Estimates, from a fitted model

compound | ML-estimated band gap [electronvolts]
Y3NiSc0.05Al0.95S7: 1.75
Fe1.32Mg0.68AlO4: 2.13
AsP3S9 (Cc, #9): 2.57
Cd2Ag3Bi3Se8: 0.65
GeRh2S5: 1.31
Y1.76In0.24O3: 5.23
SnGe0.96Si0.04Te3: 0.23
NaTlCu2Cl6: 2.13
Ba2ZnSe2.82O0.18: 2.70
Nb1.92Tl3V0.08CuSe12: 0.82
BaAg2Sn0.8Ti0.2O4: 2.48
Cs2Ga0.01Pb0.99I5.99: 1.57
Ba10Si16(B2O17)3: 7.08
Sn1.5Ge0.5O4: 3.84
Cd0.06Mn0.94S: 2.79
Sr4Sb3S8Cl: 1.97